Approximate values: calculated results with some random noise added.

When the Mg-vacancy pair (MgAl–VLa) in rhombohedral lanthanum aluminate (remark: the host may rearrange around Mg_Al–v_La(0)) is treated with approximate PBE0, the trap level E$_{t}$ − E$_{v}$ (0/3-) is 1.29 eV.
The approximate r2SCAN prediction for the trap level E$_{t}$ − E$_{v}$ (2+/1+) of the F-O pair (F$_{O}$–O$_{i}$) in hexagonal lanthanum oxide (remark: the host may rearrange around F_O–O_i(+2); the host may rearrange around F_O–O_i(+1)) is about -0.33 eV.
The approximate HSE06 number for the trap level E$_{t}$ − E$_{v}$ (1-/2-) of the N-Zr pair (NO–ZrAl) in alpha-alumina is 7.5 eV.
Here the trap level E$_{t}$ − E$_{v}$ (0/2-) for the Sc-F pair (Sc$_{Si}$–F$_{i}$) in 4H-silicon carbide is given by approximate HSE06 as 1.57 eV.
Note on the Ga-In pair (GaAs–InGa) in cubic gallium arsenide: trap level E$_{t}$ − E$_{v}$ (1+/0) with approximate HSE06 is about -0.03 eV.
Result for the Si-N pair (Si$_{Al}$–N$_{i}$) in wurtzite aluminum nitride (P6$_{3}$mc), approximate r2SCAN level, trap level E$_{t}$ − E$_{v}$ (2+/1+): 1.03 eV.
The entry for the Ga-Y pair (GaHf–YZr) in monoclinic ordered Hf$_{0.5}$Zr$_{0.5}$O$_{2}$ (Pc, ordered alloy) records the approximate PBE0 trap level E$_{t}$ − E$_{v}$ (0/2-) as 1.98 eV.
Q: What is the approximate HSE06 trap level E$_{t}$ − E$_{v}$ (1+/0) for P substituting for Si adjacent to vanadium substituting for Si in 4H-silicon carbide? A: 2.0 eV.
The approximate r2SCAN trap level E$_{t}$ − E$_{v}$ (0/1-) for the vacancy-vacancy pair (VGa–VO) in beta-gallium oxide (C2/m) (remark: v_Ga–v_O can rearrange into a lower defect) is 0.9 eV.
At the approximate PBE0 level, the trap level E$_{t}$ − E$_{v}$ (0/1-) for the Mg-Mg pair (MgHf–MgHf) in baddeleyite-type hafnium oxide (remark: the host may rearrange around Mg_Hf–Mg_Hf(0); the host may rearrange around Mg_Hf–Mg_Hf(-1)) is about 1.37 eV.
The trap level E$_{t}$ − E$_{v}$ (2+/1+) for the Ga-vacancy pair (GaHf–VO) in monoclinic ordered Hf$_{0.5}$Zr$_{0.5}$O$_{2}$ (Pc, ordered alloy), according to approximate PBE0, is about 0.6 eV.
Next is the Hf-vacancy pair (HfSi–VN) in beta-silicon nitride, where approximate PBE0 puts the trap level E$_{t}$ − E$_{v}$ (1-/2-) at 5.3 eV.
For reference, the approximate HSE06 trap level E$_{t}$ − E$_{v}$ (5+/4+) for N on O's site in bixbyite In2O3 (Ia-3) (remark: N_O(+5) may not be converged) is 0.08 eV.
If approximate HSE06 is used for N substituting for O (NO) in monoclinic IGZO (P2/m, ordered alloy), the resulting trap level E$_{t}$ − E$_{v}$ (0/1-) is 2.1 eV.
